- Zr₂RhPd₅ (space group #55): ML-r2SCAN unscreened plasma frequency 3.64 eV
- (101̄)-oriented HfFe₃Ge₂ surface (space group #11): ML-r2SCAN WF 4.22 eV
- glassy 38SiO₂–18.4Na₂O–35.4WO₃–8.2In₂O₃ (mol%): ML-r2SCAN+rVV10 (remark: a learned potential made the glass) energy of formation ΔEf -2.42 eV atom⁻¹
- largely disordered LuOs gate electrode on a-SiO₂: ML-r2SCAN (remark: a learned potential made the glass; this method failed a lab check) Φm,eff 3.35 eV
- (100)-oriented Cd₂GaSbS₂ surface (space group #36): ML-r2SCAN+rVV10 E_surf 0.44 J/m^2
- ScPd3 on BeTe(001): ML-r2SCAN interfacial energy γ 0.41 J/m^2
- Ba₄Sb₆O₁₉ (space group #197), W substitutional on Sb: ML-DD-RSH-CAM (remark: further charges may be stable) E(+/0) - E_VBM 2.88 eV
- Im-3m Ta(100) on R3m Sb2TeSe2(0001): ML-r2SCAN+rVV10 with HSE06 band edges (remark: this method failed a lab check) n-type barrier height 0.04 eV
- (100)-oriented hafnium monophosphide surface (space group #225): ML-r2SCAN WF 3.69 eV
- LiPt₃Nb₆ (space group #11): ML-r2SCAN unscreened plasma frequency 2.69 eV
- amorphous As37Bi33Ga30 oxide: ML-r2SCAN+rVV10 (remark: a learned potential made the glass) Young's modulus 54 GPa
- amorphous Sb41Sn59: ML-r2SCAN with HSE06's shift (remark: a learned potential made the glass; this method failed a lab check) predicted optical band gap (Tauc) 0.27 eV